Machine-learning estimates, not calculations

crystal & space group & system & functional & remark & result \\
\hline
alpha-quartz silica & No. 154 & vacancy-Lu pair ($\mathrm{v_{O}}$–$\mathrm{Lu_{Si}}$) & ML-HSE06 & shallow levels aren't counted & (+/−) defect level above the top of the valence band 4.44 eV \\
ordered Hf$_{0.5}$Zr$_{0.5}$O$_{2}$ & No. 7 & Cu-N pair ($\mathrm{Cu_{i}}$–$\mathrm{N_{O}}$), alloy in an ordered configuration & ML-estimated HSE06 & shallow levels aren't counted & (6+/5+) defect level above the top of the valence band 0.77 eV \\
α-alumina & No. 167 & Se-Mg pair ($\mathrm{Se_{O}}$–$\mathrm{Mg_{Al}}$) & ML-estimated HSE06 & - & E$_{b}$ for Fermi level in the middle of the gap (energy cost of separating the pair) 0 eV \\
gallium arsenide (GaAs) & - & Sr-La pair ($\mathrm{Sr_{Ga}}$–$\mathrm{La_{Ga}}$) & estimated HSE06 & - & E$_{b}$ for $\mathrm{La_{Ga}}^{0}$ + $\mathrm{Sr_{Ga}}^{+}$ → ($\mathrm{La_{Ga}}$-$\mathrm{Sr_{Ga}}$)$^{+}$ (energy cost of separating the pair) 0.2 eV \\
silicon (Si) & - & Cr-As pair ($\mathrm{Cr_{i}}$–$\mathrm{As_{Si}}$) & surrogate HSE06 & shallow levels aren't counted & (+/0) defect level above the top of the valence band 1.1 eV \\
IGZO (InGaZnO$_{4}$) & No. 10 & W-Ta pair ($\mathrm{W_{In}}$–$\mathrm{Ta_{Ga}}$), alloy in an ordered configuration & surrogate HSE06 & - & E$_{b}$ for $\mathrm{Ta_{Ga}}^{2+}$ + $\mathrm{W_{In}}^{2+}$ → ($\mathrm{Ta_{Ga}}$-$\mathrm{W_{In}}$)$^{4+}$ (energy cost of separating the pair) -0.92 eV \\
fluorite calcium fluoride & - & Y-Ga pair ($\mathrm{Y_{Ca}}$–$\mathrm{Ga_{Ca}}$) & estimated HSE06 & - & E$_{b}$ for $\mathrm{Ga_{Ca}}^{+}$ + $\mathrm{Y_{Ca}}^{+}$ → ($\mathrm{Ga_{Ca}}$-$\mathrm{Y_{Ca}}$)$^{2+}$ (energy cost of separating the pair) -0.18 eV \\
gallium nitride (GaN) & - & W-In pair ($\mathrm{W_{Ga}}$–$\mathrm{In_{Ga}}$) & surrogate HSE06 & shallow levels aren't counted & (3+/2+) defect level above the top of the valence band 1.21 eV \\
monoclinic zirconia & - & Be-Ti pair ($\mathrm{Be_{i}}$–$\mathrm{Ti_{Zr}}$) & ML-HSE06 & - & E$_{b}$ for $\mathrm{Ti_{Zr}}^{0}$ + $\mathrm{Be_{i}}^{2+}$ → ($\mathrm{Ti_{Zr}}$-$\mathrm{Be_{i}}$)$^{2+}$ (energy cost of separating the pair) 0.41 eV \\
monoclinic hafnium oxide & No. 14 & C-Ag pair ($\mathrm{C_{O}}$–$\mathrm{Ag_{Hf}}$) & ML-estimated HSE06 & shallow levels aren't counted & (0/−) defect level above the top of the valence band 3.67 eV \\
4H-silicon carbide & No. 186 & Sb-Cl pair ($\mathrm{Sb_{C}}$–$\mathrm{Cl_{Si}}$) & surrogate HSE06 & shallow levels aren't counted & (3+/2+) defect level below the bottom of the conduction band 2.74 eV \\
boron nitride (BN) & No. 216 & W-Ag pair ($\mathrm{W_{B}}$–$\mathrm{Ag_{B}}$) & ML-HSE06 & shallow levels aren't counted & (2+/+) defect level above the top of the valence band 1.17 eV \\